Machine-learning estimates, not calculations

[estimated r²SCAN+rVV10] Pd16S7(110)/fcc Co(100): work of separation = 3.25 J m-2
[estimated r²SCAN+rVV10] Pm-3m ScRh3(100) on Pnma SrNbO3(100): work of separation = 3.31 J m-2
[estimated r²SCAN+rVV10] Th(110)/Ir(100): work of separation = 5.03 J m-2
[estimated r²SCAN+rVV10] GeS(001)/ScAuSn(110): work of separation = 1.16 J m-2
[estimated r²SCAN+rVV10] Sb(0001)/RbI(110) (remark: this method failed a lab check: work of separation): work of separation = 0.2 J m-2
[estimated r²SCAN+rVV10] RuGa2(111)/AlAs(110): work of separation = 1.31 J m-2
[estimated r²SCAN+rVV10] ZrSe2(0001)/Ba5Ta4O15(0001): work of separation = 0.36 J m-2
[estimated r²SCAN+rVV10] HoRh(111)/V2AlC(0001): work of separation = 4.31 J m-2